Surrogate-model predictions

| Formula | Space group | System | Theory | Remark | Result |
|---|---|---|---|---|---|
| 4H-SiC | - | complex formed by an Au dopant on a Si site and a vanadium dopant on a Si site | ML-estimated hybrid DFT (HSE06) | - | pair binding energy (Au_Si^- + vanadium_Si^+ ⇌ (Au_Si–vanadium_Si)^0, positive if bound) 0.93 eV |
| hexagonal GaN | - | O interstitial in the first coordination shell of the F interstitial | ML-estimated HSE06 | shallow levels aren't counted | energy of the 0/-1 transition above the valence band top 1.08 eV |
| HfO2 | Pca21 | interstitial B atoms with charge +1, polar orthorhombic | estimated r2SCAN | - | migration energy 1.17 eV |
| Al2O3 | R-3c | Ge_i, q = -2, corundum | ML-r2SCAN | - | migration barrier 1.74 eV |